Estimated by a model fitted to DFT

Pm-3m ScF3(110) on P21/c Ba3As14(010) by surrogate r²SCAN+rVV10 → work per unit area to separate the interface into two free surfaces 0.72 J/m^2
film of Ni$_3$C (01$\bar{1}$2) on AuZn (100) by surrogate r²SCAN+rVV10 → work per unit area to separate the interface into two free surfaces 3.73 J/m^2
film of HfGe$_2$ (001) on ScS (100) by surrogate r²SCAN+rVV10 → work per unit area to separate the interface into two free surfaces 1.44 J/m^2
TaN (001) (rock salt structure)–Pt$_3$Sn (111) interface by surrogate r²SCAN+rVV10 (remark: this method has passed no lab check, and failed one on pairs that react) → reversible work per unit area to separate the interface into two free surfaces 3.07 J/m^2
film of Nb$_5$N$_6$ (10$\bar{1}$0) on Yb (100) by surrogate r²SCAN+rVV10 → work per unit area to separate the interface into two free surfaces 3.01 J/m^2
film of trigonal SiO$_2$ (01$\bar{1}$1) on CaCrO$_4$ (100) by surrogate r²SCAN+rVV10 → work per unit area to separate the interface into two free surfaces 1.28 J/m^2
Pnma PtGe(001) on P4/mbm V3B2(100) by surrogate r²SCAN+rVV10 → work per unit area to separate the interface into two free surfaces 4.01 J/m^2
Ag(001) on MoB2(01−12) (rhombohedral MoB2 structure) by surrogate r²SCAN+rVV10 (remark: this method has passed no lab check, and failed one on pairs that react) → reversible work per unit area to separate the interface into two free surfaces 2.45 J/m^2
film of MgB$_2$ (10$\bar{1}$1) on TaAs (103) by surrogate r²SCAN+rVV10 → work per unit area to separate the interface into two free surfaces 1.86 J/m^2
film of LaSe (100) on TiN (100) by surrogate r²SCAN+rVV10 → work per unit area to separate the interface into two free surfaces 1.08 J/m^2
film of Ta$_2$AlC (0001) on Fe$_4$N (100) by surrogate r²SCAN+rVV10 → work per unit area to separate the interface into two free surfaces 5.35 J/m^2
Cc Ga2Se3(010) on P3121 GaPO4(0001) by surrogate r²SCAN+rVV10 → work per unit area to separate the interface into two free surfaces 0.75 J/m^2